None of the values below was calculated or measured; each is a machine-learned estimate of what the named method would yield. Some random noise has been added.

Q: What is the ML-predicted r2SCAN meta-GGA relaxed work of separation (impurity left on the energetically preferred surface) for an interface holding 1.4e15 N atoms per square centimetre between Mo(110) and CoSi(110) (remark: not checked against measurements)? A: 2.4 J m⁻².
The work of separation after relaxation for the Ag(111)/Hf-ended HfB2(0001) interface after the addition of 13.5 B atoms per square nanometre (remark: this method has passed no lab check, and failed one on pairs that react), according to ML-predicted r²SCAN+rVV10, is 2.5 J m⁻².
For a layer of Ni(111) on a substrate of IrO2(110) with 1/2 ML of Ti sandwiched between them (remark: not checked against measurements), the relaxed work of adhesion at the ML-predicted r2SCAN meta-GGA level of theory is 2.59 J m⁻².
For reference, the ML-predicted r2SCAN meta-GGA relaxed separation energy per unit area for Mg(0001) in contact with Hf-ended SrHfO3(101) across an interface containing C at an areal density of 9.8 nm^-2 (remark: not checked against measurements) is 0.5 J m⁻².
ML-predicted r²SCAN+rVV10 puts the relaxed work of separation (impurity left on the energetically preferred surface) for the Au(001)/ScB2(10-11) interface after the addition of H at 5.7 atoms per nm² (remark: this method has passed no lab check, and failed one on pairs that react) at about 1.5 J m⁻².
The interfacial work of separation (both surfaces relaxed, impurity retained by the one that binds it more strongly) that ML-predicted r2SCAN meta-GGA assigns to Pd(001) in contact with baddeleyite-type HfO2(-111) across an interface containing a sheet density of 1.3e15 Si atoms per cm² (remark: not checked against measurements) is 0.9 J m⁻².
For the Al(111)/LiF(001) junction incorporating 12.7 atoms/nm² of C (remark: not checked against measurements), the ML-predicted r2SCAN meta-GGA relaxed work of separation (impurity left on the energetically preferred surface) is 0.0 J m⁻².
For the work of separation (relaxed, with the impurity staying on whichever surface gives the lower energy) for the Pt(001)/rutile-type TiO2(100) interface with 3.7 B atoms per square nanometre (remark: not checked against measurements), the ML-predicted r2SCAN meta-GGA value is 0.4 J m⁻².
The ML-predicted r²SCAN+rVV10 number for the work of separation (relaxed separated slabs minus the joined interface, per unit area, with the impurity on its preferred side) of a film of Au(111) on TiN(110) with 7.3 O atoms per square nanometre at the interface (remark: this method has passed no lab check, and failed one on pairs that react) is about 0.5 J m⁻².
Based on ML-predicted r2SCAN meta-GGA, the work of separation (relaxed, with the impurity staying on whichever surface gives the lower energy) for O-ended PdCoO2(0001) coated with Pt(001), with 1.2e15 S atoms per square centimetre at the boundary (remark: not checked against measurements) is estimated at 0.1 J m⁻².
With the ML-predicted r2SCAN meta-GGA functional, the relaxed adhesion energy (work per area to split the interface, minimized over which surface keeps the impurity) for a film of Cr(110) on baddeleyite-type ZrO2(111) with 8.1 atoms of O per square nanometre at the interface (remark: not checked against measurements) works out to 1.4 J m⁻².
The predicted work of separation (relaxed separated slabs minus the joined interface, per unit area, with the impurity on its preferred side) for Cr(110) bonded to ZrN(110) with 3.4 Cl atoms per square nanometre in between (remark: this method has passed no lab check, and failed one on pairs that react), using ML-predicted r²SCAN+rVV10, is 1.19 J m⁻².
For Ta(110) in contact with MoSi-ended Mo3Si(001) across an interface containing 1.3e15 N atoms per square centimetre (remark: not checked against measurements), the relaxed interfacial work of separation expected from ML-predicted r2SCAN meta-GGA is 1.9 J m⁻².
In the case of Tl(0001) on LiTaO3(10-10) with Cl at a dose of 1.2e15 cm^-2 between them (remark: not checked against measurements), the work of separation (relaxed, with the impurity staying on whichever surface gives the lower energy) from ML-predicted r2SCAN meta-GGA is about 0.0 J m⁻².
Next is an overlayer of Ag(111) on TiN(110) with Mg impurities at 1.1e15 cm⁻² at the buried interface (remark: this method has passed no lab check, and failed one on pairs that react), where ML-predicted r²SCAN+rVV10 puts the relaxed work of separation (impurity left on the energetically preferred surface) at about 2.3 J m⁻².
ML-predicted r2SCAN meta-GGA work of separation (relaxed separated slabs minus the joined interface, per unit area, with the impurity on its preferred side) for the interface between Pt3Sn(111) and TiC(001) containing 12.9 atoms/nm² of N (remark: not checked against measurements): about 0.3 J m⁻².
Within the ML-predicted r2SCAN meta-GGA approximation, the relaxed film-substrate work of separation for an interface holding 1.0e15 C atoms per square centimetre between Mo(110) and Mo2N(001) (remark: not checked against measurements) takes the value 2.65 J m⁻².
